Estimated by a model fitted to DFT

{"formula": "GeSe(100) (Pnma)/Zr2N2S(0001) (P63/mmc) interface", "xc": "surrogate r²SCAN+rVV10", "work of separation [J/m²]": 0.53}
{"formula": "Cu3Au(110) (Pm-3m)/AgInTe2(110) (I-42d) interface", "xc": "surrogate r²SCAN+rVV10", "remark": "this method failed a lab check: work of separation", "work of separation [J/m²]": 1.49}
{"formula": "SrCuAs(10-10) (P63/mmc)/GaSb(100) (F-43m) interface", "xc": "surrogate r²SCAN+rVV10", "work of separation [J/m²]": 1.24}
{"formula": "Ni(001)/VSi-terminated A15-structured V3Si(001) interface", "xc": "surrogate r²SCAN+rVV10", "remark": "this method has passed no lab check, and failed one on pairs that react", "work of separation [J/m²]": 4.91}
{"formula": "Zn(10-10) (P63/mmc)/LuTaO4(010) (P2/c) interface", "xc": "surrogate r²SCAN+rVV10", "remark": "this method failed a lab check: work of separation", "work of separation [J/m²]": 0.39}
{"formula": "HfGe2(010) (Cmcm)/Ti3AlN(110) (Pm-3m) interface", "xc": "surrogate r²SCAN+rVV10", "work of separation [J/m²]": 3.81}
{"formula": "La(0001) (P63/mmc)/YbPd(110) (Pm-3m) interface", "xc": "surrogate r²SCAN+rVV10", "work of separation [J/m²]": 1.99}
{"formula": "Fd-3m HfMo2(110) on Fd-3m PrPt2(110)", "xc": "surrogate r²SCAN+rVV10", "work of separation [J/m²]": 4.67}
{"formula": "P-4m2 HgCdTe2(112) [zincblende (110)] on I41/amd HfSiO4(101)", "xc": "surrogate r²SCAN+rVV10", "work of separation [J/m²]": 0.51}
{"formula": "ZrSi2(001) (Cmcm)/Ta2Se(001) (P4/nmm) interface", "xc": "surrogate r²SCAN+rVV10", "work of separation [J/m²]": 0.53}
{"formula": "Pt2B(10-10) (P63/mmc)/ZrNi3(10-10) (P63/mmc) interface", "xc": "surrogate r²SCAN+rVV10", "work of separation [J/m²]": 4.24}
{"formula": "Al(001)/anti-CdI2-structured Nb2C(01−12) interface", "xc": "surrogate r²SCAN+rVV10", "remark": "this method has passed no lab check, and failed one on pairs that react", "work of separation [J/m²]": 3.15}
{"formula": "Ir4Si5(001) (P21/m)/Ta(111) (Im-3m) interface", "xc": "surrogate r²SCAN+rVV10", "work of separation [J/m²]": 4.59}
{"formula": "Cu3Au(111) on V-ended VB2(0001) (aluminium diboride structure)", "xc": "surrogate r²SCAN+rVV10", "remark": "this method has passed no lab check, and failed one on pairs that react", "work of separation [J/m²]": 4.08}
{"formula": "Na(111) (Im-3m)/Ti3Al(0001) (P63/mmc) interface", "xc": "surrogate r²SCAN+rVV10", "work of separation [J/m²]": 1.28}
{"formula": "P63/mmc PtSb(10-10) on R-3m MoB2(10-14)", "xc": "surrogate r²SCAN+rVV10", "work of separation [J/m²]": 1.66}
{"formula": "Hf(0001) (P63/mmc)/TiIr3(100) (Pm-3m) interface", "xc": "surrogate r²SCAN+rVV10", "work of separation [J/m²]": 6.57}
{"formula": "Hf5Te4(110) (I4/m)/CsH(110) (Fm-3m) interface", "xc": "surrogate r²SCAN+rVV10", "remark": "this method failed a lab check: work of separation", "work of separation [J/m²]": 0.71}
{"formula": "Pnma YAlO3(001) on F-43m InAs(110)", "xc": "surrogate r²SCAN+rVV10", "work of separation [J/m²]": 0.89}
{"formula": "BaMoO3(110) (Pm-3m)/Cr(100) (Im-3m) interface", "xc": "surrogate r²SCAN+rVV10", "work of separation [J/m²]": 1.78}
{"formula": "Ga(111) (Cmce)/Ti2GaN(0001) (P63/mmc) interface", "xc": "surrogate r²SCAN+rVV10", "work of separation [J/m²]": 3.95}
{"formula": "NbP(103) (I41md)/CuAl2(211) (I4/mcm) interface", "xc": "surrogate r²SCAN+rVV10", "work of separation [J/m²]": 2.26}
{"formula": "I-43m Pd16S7(110) on Fd-3m Ti2C(110)", "xc": "surrogate r²SCAN+rVV10", "work of separation [J/m²]": 4.95}
{"formula": "Ta2B(101) (I4/mcm)/Rh(110) (Fm-3m) interface", "xc": "surrogate r²SCAN+rVV10", "work of separation [J/m²]": 5.81}
{"formula": "MgAu(100) (Pm-3m)/BiScO3(010) (Cc) interface", "xc": "surrogate r²SCAN+rVV10", "remark": "this method failed a lab check: work of separation", "work of separation [J/m²]": 2.25}
{"formula": "LiTl(110) (Pm-3m)/CaMg2Sb2(10-11) (P-3m1) interface", "xc": "surrogate r²SCAN+rVV10", "remark": "this method failed a lab check: work of separation", "work of separation [J/m²]": 0.69}
{"formula": "ErMg(100) (Pm-3m)/WO3(001) (P4/nmm) interface", "xc": "surrogate r²SCAN+rVV10", "remark": "this method failed a lab check: work of separation", "work of separation [J/m²]": 4.49}
{"formula": "FeNi(101) (P4/mmm)/Ho2O2Se(0001) (P-3m1) interface", "xc": "surrogate r²SCAN+rVV10", "remark": "this method failed a lab check: work of separation", "work of separation [J/m²]": 1.7}
{"formula": "TiB(001) (Pnma)/Ba3TiS5(001) (I4/mcm) interface", "xc": "surrogate r²SCAN+rVV10", "remark": "this method failed a lab check: work of separation", "work of separation [J/m²]": 1.67}
{"formula": "TaN(10-10) (P-6m2)/LaTe(100) (Fm-3m) interface", "xc": "surrogate r²SCAN+rVV10", "work of separation [J/m²]": 1.85}
{"formula": "Imm2 Cu2SnTe3(010) on F-43m GaN(100)", "xc": "surrogate r²SCAN+rVV10", "remark": "this method failed a lab check: work of separation", "work of separation [J/m²]": 2.03}
{"formula": "HfS2(0001) (P-3m1)/BeSe(111)A (F-43m) interface", "xc": "surrogate r²SCAN+rVV10", "work of separation [J/m²]": 0.44}